| Formula | Symmetry | System | Theory | Defect formation energy [eV] |
|---|---|---|---|---|
| La2ScTiBi2 | Ima2 | neutral Bi vacancy, Bi-rich | ML-r2SCAN+rVV10 | 4.1 |
| Zn2SiS4 | C2221 | neutral Vac_S defect, S-rich | ML-r2SCAN+rVV10 | 3.1 |